Learned estimates of DFT results

With ML-r2SCAN, we obtain for Ca6IrSe2 in P-62m a wavelength (dip in reflectance) of 427 nm.